At the ML-HSE06 + SOC level, the InGaAs (In fraction 0.8125)/In0.6875Ga0.3125As0.5P0.5 interface grown on GaAs(001) (remark: this method failed a lab check) shows a valence band offset Ev(In0.8125Ga0.1875As) − Ev(In0.6875Ga0.3125As0.5P0.5) of 0.33 eV.

At the ML-HSE06 + SOC level, the ZnSSe (Se fraction 0.875)/InAlP (In fraction 0.875) interface grown on GaAs(001) (remark: this method failed a lab check) shows a valence band offset Ev(ZnS0.125Se0.875) − Ev(In0.875Al0.125P) of -0.52 eV.

According to ML-HSE06 + SOC, the SiGe (Ge fraction 0.46875)/Ge interface grown on Si0.375Ge0.625(001) (remark: this method failed a lab check) has a valence band offset Ev(Si0.53125Ge0.46875) − Ev(Ge) of -0.50 eV.

According to ML-HSE06 + SOC, the InAlAs (In fraction 0.875)/In0.1875Ga0.8125As0.0625Sb0.9375 interface grown on ZnTe(001) (remark: this method failed a lab check) has a valence band offset Ev(In0.875Al0.125As) − Ev(In0.1875Ga0.8125As0.0625Sb0.9375) of -0.72 eV.

According to ML-HSE06 + SOC, the AlGaAs (Al fraction 0.125)/InAlAs (In fraction 0.4375) interface grown on In0.6875Al0.3125P(001) (remark: this method failed a lab check) has a valence band offset Ev(Al0.125Ga0.875As) − Ev(In0.4375Al0.5625As) of 0.24 eV.

At the ML-HSE06 + SOC level, the GaAsP (P fraction 0.25)/AlGaP (Al fraction 0.9375) interface grown on GaAs0.9375P0.0625(001) (remark: this method failed a lab check) shows a valence band offset Ev(GaAs0.75P0.25) − Ev(Al0.9375Ga0.0625P) of 0.81 eV.

According to ML-HSE06 + SOC, the AlAs/InAlAs (In fraction 0.25) interface grown on In0.625Ga0.375As0.5625Sb0.4375(001) (remark: this method failed a lab check) has a valence band offset Ev(AlAs) − Ev(In0.25Al0.75As) of -0.04 eV.

At the ML-HSE06 + SOC level, the HgMgS (Hg fraction 0.3125)/AlAsP (P fraction 0.4375) interface grown on GaAs(001) (remark: this method failed a lab check) shows a valence band offset Ev(Hg0.3125Mg0.6875S) − Ev(AlAs0.5625P0.4375) of -1.08 eV.

According to ML-HSE06 + SOC, In0.1875Ga0.8125As0.3125Sb0.6875/In0.25Al0.6875Ga0.0625P0.3125Sb0.6875 on Al0.375Ga0.625Sb(001) (remark: this method failed a lab check) has a valence band offset Ev(In0.1875Ga0.8125As0.3125Sb0.6875) − Ev(In0.25Al0.6875Ga0.0625P0.3125Sb0.6875) of 0.36 eV.

At the ML-HSE06 + SOC level, GaAs/Al0.3125Ga0.6875As0.625P0.375 on GaAs(001) (remark: this method failed a lab check) shows a valence band offset Ev(GaAs) − Ev(Al0.3125Ga0.6875As0.625P0.375) of 0.30 eV.

At the ML-HSE06 + SOC level, the Al0.6875Ga0.3125As0.375Sb0.625/InAsSb (Sb fraction 0.4375) interface grown on InP(001) (remark: this method failed a lab check) shows a valence band offset Ev(Al0.6875Ga0.3125As0.375Sb0.625) − Ev(InAs0.5625Sb0.4375) of -0.42 eV.

According to ML-HSE06 + SOC, the InGaAs (In fraction 0.5)/Cd0.375Mg0.625S0.25Se0.375Te0.375 interface grown on InP(001) (remark: this method failed a lab check) has a valence band offset Ev(In0.5Ga0.5As) − Ev(Cd0.375Mg0.625S0.25Se0.375Te0.375) of 0.68 eV.

At the ML-HSE06 + SOC level, the In0.6875Al0.1875Ga0.125As/AlAs interface grown on In0.0625Ga0.9375As(001) (remark: this method failed a lab check) shows a valence band offset Ev(In0.6875Al0.1875Ga0.125As) − Ev(AlAs) of 0.67 eV.

At the ML-HSE06 + SOC level, the In0.375Ga0.625As0.75P0.25/GaAsP (P fraction 0.6875) interface grown on GaAs(001) (remark: this method failed a lab check) shows a valence band offset Ev(In0.375Ga0.625As0.75P0.25) − Ev(GaAs0.3125P0.6875) of 0.20 eV.

At the ML-HSE06 + SOC level, the InPSb (Sb fraction 0.5625)/GaAsSb (Sb fraction 0.4375) interface grown on In0.5625Ga0.4375Sb(001) (remark: this method failed a lab check) shows a valence band offset Ev(InP0.4375Sb0.5625) − Ev(GaAs0.5625Sb0.4375) of -0.33 eV.

At the ML-HSE06 + SOC level, the AlGaAs (Al fraction 0.375)/Cd0.25Mg0.75Se0.625Te0.375 interface grown on InP(001) (remark: this method failed a lab check) shows a valence band offset Ev(Al0.375Ga0.625As) − Ev(Cd0.25Mg0.75Se0.625Te0.375) of 0.71 eV.

According to ML-HSE06 + SOC, the ZnCdSe (Zn fraction 0.4375)/InP interface grown on InP(110) (remark: this method failed a lab check) has a valence band offset Ev(Zn0.4375Cd0.5625Se) − Ev(InP) of -0.40 eV.

According to ML-HSE06 + SOC, the MgSe/MgSTe (Te fraction 0.6875) interface grown on Cd0.3125Mg0.6875Se0.5Te0.5(001) (remark: this method failed a lab check) has a valence band offset Ev(MgSe) − Ev(MgS0.3125Te0.6875) of -0.81 eV.

According to ML-HSE06 + SOC, the AlAsP (P fraction 0.375)/InAlAs (In fraction 0.375) interface grown on ZnTe(001) (remark: this method failed a lab check) has a valence band offset Ev(AlAs0.625P0.375) − Ev(In0.375Al0.625As) of -0.13 eV.

At the ML-HSE06 + SOC level, In0.875Ga0.125As/GaAs0.1875Sb0.8125 on GaAs(001) (remark: this method failed a lab check) shows a valence band offset Ev(In0.875Ga0.125As) − Ev(GaAs0.1875Sb0.8125) of -0.65 eV.

According to ML-HSE06 + SOC, the AlSb/InGaP (In fraction 0.25) interface grown on AlAs0.375P0.625(001) (remark: this method failed a lab check) has a valence band offset Ev(AlSb) − Ev(In0.25Ga0.75P) of 1.22 eV.

According to ML-HSE06 + SOC, the InGaN (In fraction 0.375)/InGaN (In fraction 0.375) interface grown on GaN(0001) (remark: this method failed a lab check) has a valence band offset Ev(first layer) − Ev(second layer) of 0.02 eV.

According to ML-HSE06 + SOC, the Al0.9375Ga0.0625As0.25P0.75/AlP interface grown on GaP(001) (remark: this method failed a lab check) has a valence band offset Ev(Al0.9375Ga0.0625As0.25P0.75) − Ev(AlP) of 0.27 eV.

According to ML-HSE06 + SOC, the ZnSeTe (Te fraction 0.875)/InP interface grown on InAs(001) (remark: this method failed a lab check) has a valence band offset Ev(ZnSe0.125Te0.875) − Ev(InP) of 0.17 eV.

According to ML-HSE06 + SOC, In0.875Al0.125As0.375P0.625/Hg0.625Cd0.375S on InP(001) (remark: this method failed a lab check) has a valence band offset Ev(In0.875Al0.125As0.375P0.625) − Ev(Hg0.625Cd0.375S) of 0.46 eV.

According to ML-HSE06 + SOC, In0.1875Ga0.8125As0.6875Sb0.3125/AlAs0.8125Sb0.1875 on InP0.625Sb0.375(001) (remark: this method failed a lab check) has a valence band offset Ev(In0.1875Ga0.8125As0.6875Sb0.3125) − Ev(AlAs0.8125Sb0.1875) of 0.47 eV.

According to ML-HSE06 + SOC, InAs0.6875P0.3125/In0.5625Al0.4375As0.9375P0.0625 on InAs(001) (remark: this method failed a lab check) has a valence band offset Ev(InAs0.6875P0.3125) − Ev(In0.5625Al0.4375As0.9375P0.0625) of 0.02 eV.

According to ML-HSE06 + SOC, the ZnTe/CdSTe (Te fraction 0.0625) interface grown on InP(001) (remark: this method failed a lab check) has a valence band offset Ev(ZnTe) − Ev(CdS0.9375Te0.0625) of 1.22 eV.

According to ML-HSE06 + SOC, the ZnSeTe (Te fraction 0.3125)/AlAsP (P fraction 0.1875) interface grown on ZnS(001) (remark: this method failed a lab check) has a valence band offset Ev(ZnSe0.6875Te0.3125) − Ev(AlAs0.8125P0.1875) of 0.27 eV.

According to ML-HSE06 + SOC, the InGaAs (In fraction 0.625)/AlGaAs (Al fraction 0.4375) interface grown on In0.5Ga0.5As(001) (remark: this method failed a lab check) has a valence band offset Ev(In0.625Ga0.375As) − Ev(Al0.4375Ga0.5625As) of 0.12 eV.

According to ML-HSE06 + SOC, the Al0.1875Ga0.8125As0.375Sb0.625/ZnS0.3125Se0.125Te0.5625 interface grown on InP(001) (remark: this method failed a lab check) has a valence band offset Ev(Al0.1875Ga0.8125As0.375Sb0.625) − Ev(ZnS0.3125Se0.125Te0.5625) of 0.84 eV.

At the ML-HSE06 + SOC level, the InAsP (P fraction 0.6875)/AlAsSb (Sb fraction 0.5625) interface grown on InP(001) (remark: this method failed a lab check) shows a valence band offset Ev(InAs0.3125P0.6875) − Ev(AlAs0.4375Sb0.5625) of -0.30 eV.